Estimated by a model fitted to DFT

Compound  Theory  Remark  Separation work [J/m2]
tetragonal SrNb4O6 (001)/tetragonal MnIr (110) interface  estimated r²SCAN+rVV10  -  1.87
P42/mnm TiO2(101) on P42/mnm GeO2(101)  estimated r²SCAN+rVV10  -  3.41
P63/mmc Cr2AlC(0001) on Pm-3m LaMg(111)  estimated r²SCAN+rVV10  -  2.98
cubic BAs (110)/monoclinic Pb2O3 (10-1) interface  estimated r²SCAN+rVV10  -  2.36
orthorhombic Hf3AlN (001)/cubic ScRh3 (110) interface  estimated r²SCAN+rVV10  -  4.79
tetragonal In (110)/tetragonal SrWO4 (001) interface  estimated r²SCAN+rVV10  this method failed a lab check: work of separation  0.38
P-4m2 AlGaAs2(001) [zincblende (100)] on R-3m NaYS2(10-14)  estimated r²SCAN+rVV10  -  0.78
tetragonal MnPd (101)/rhombohedral PtTe (0001) interface  estimated r²SCAN+rVV10  -  1.52
Cmcm NbB(001) on Fm-3m HoTe(100)  estimated r²SCAN+rVV10  -  2.27
tetragonal Mo5Si3 (100)/cubic LiGa (100) interface  estimated r²SCAN+rVV10  -  2.93
cubic NiAl (110)/hexagonal MgMoN2 (10-10) interface  estimated r²SCAN+rVV10  this method failed a lab check: work of separation  1.75
trigonal IrGe4 (10-11)/trigonal ZrS2 (0001) interface  estimated r²SCAN+rVV10  this method failed a lab check: work of separation  0.46
cubic CoCr2O4 (110)/orthorhombic GdScO3 (001) interface  estimated r²SCAN+rVV10  -  3.15
P63/mmc Lu(10-10) on P42/mnm MgF2(101)  estimated r²SCAN+rVV10  this method failed a lab check: work of separation  1.04
cubic Rb2SnCl6 (100)/orthorhombic Si2N2O (110) interface  estimated r²SCAN+rVV10  -  0.65
tetragonal LaCuOS (101)/orthorhombic PbCl2 (101) interface  estimated r²SCAN+rVV10  -  0.75